Predictions of a model fitted to DFT for possibly hypothetical materials

| compound | symmetry | functional | K_0 [GPa] |
|---|---|---|---|
| Mo5OsAlSi | P4mm | ML-PBEsol | 257 |
| YInMg | Cmcm | ML-r²SCAN | 56 |
| PdRuMoO6 | Pnnn | ML-r²SCAN | 153 |
| YZnF5 | C2/c | ML-r²SCAN | 96 |
| BaRhSnAs2 | I4mm | ML-r²SCAN | 71 |
| La8CTe4S3 | R-3m | ML-r²SCAN+rVV10 | 71 |
| CoPtInSb | Pmn21 | ML-r²SCAN | 116 |
| InAcS3 | Pnma | ML-r²SCAN+rVV10 | 77 |